Task: estimate the ML-DFT-HSE06 result for ZnSiO₃ (R3c).
Answer: high-frequency dielectric constant 3.58

Task: estimate the ML-DFT-r2SCAN result for RbBeF₃ (Pnma).
Answer: high-frequency dielectric constant 1.88

Q: What does ML-DFT-r2SCAN give for Ba₂TeCl₂ (Pnma)?
A: The ion-clamped dielectric constant (r²SCAN) is 4.11.

Task: estimate the ML-DFT-r2SCAN result for BaV2O6 (C2/c).
Answer: high-frequency dielectric constant 3.40